Ta on Th's site in Rb4ThMo4O16 in C2/c was studied in ML-HSE06 (remark: further charges may be stable), where its transition level above valence band (0/-1) equals 4.80 eV.

A N-site vacancy in La2(CN2)3 in R-3c, no. 167 was studied in ML-r2SCAN with HSE06 band edges (remark: further charges may be stable), where its transition level above valence band (0/-1) equals 4.19 eV.

Si on As's site in Li6LaAs3 in R-3m was studied in ML-r2SCAN with HSE06 band edges (remark: further charges may be stable), where its transition level above valence band (0/-1) equals 0.20 eV.

Within ML-DD-RSH-CAM, Ir replacing Be in Rb3BeH5 in I4/mcm, no. 140 (remark: further charges may be stable) is found to have a transition level above valence band (0/-1) of 4.68 eV.

Interstitial N in Sr2B2N3I in P21, no. 4 was studied in ML-HSE06 (remark: further charges may be stable), where its transition level above valence band (0/-1) equals 1.97 eV.

Within ML-r2SCAN+rVV10 with HSE06 band edges, a Tl-site vacancy in Na3TlCl4 in Pm-3m, no. 221 (remark: further charges may be stable) is found to have a transition level above valence band (0/-1) of 0.48 eV.

Pd on the In site in InAgPdSe3 in P212121, no. 19 was studied in ML-HSE06 (remark: further charges may be stable), where its transition level above valence band (0/-1) equals 0.43 eV.

Mg on Sr's site in SrCa2P2 in P-3m1 was studied in ML-HSE06 (remark: further charges may be stable), where its transition level above valence band (0/-1) equals 2.55 eV.

Vanadium replacing In in silver indium selenide in I-42d, no. 122 was studied in ML-HSE06 (remark: further charges may be stable), where its transition level above valence band (0/-1) equals 1.14 eV.

Within ML-r2SCAN with HSE06 band edges, a Li-site vacancy in Li5AlSe4 in Pbca, no. 61 (remark: further charges may be stable) is found to have a transition level above valence band (0/-1) of 0.94 eV.

Within ML-HSE06, a Cr-site vacancy in Cr3O5 in P-1, no. 2 (remark: further charges may be stable) is found to have a transition level above valence band (0/-1) of 0.80 eV.

A Mo-site vacancy in Ca3MoO6 in R-3, no. 148 was studied in ML-r2SCAN with HSE06 band edges (remark: further charges may be stable), where its transition level above valence band (0/-1) equals 2.11 eV.